Estimates for ideal, clean interfaces

Task: estimate the surrogate r²SCAN+rVV10 result for the Pm-3m BaMoO3(100)/P-3m1 Sc2C(0001) interface.
Answer: work of separation W_sep 3 J m-2